At the ML-r2SCAN level, Nb6PdRu in Pm-3 shows a plasma frequency of 3.52 eV.

At the ML-r²SCAN+rVV10 level, amorphous Te63Al32Ti5 oxide (remark: a learned potential made the glass) shows a Young's modulus of 57 GPa.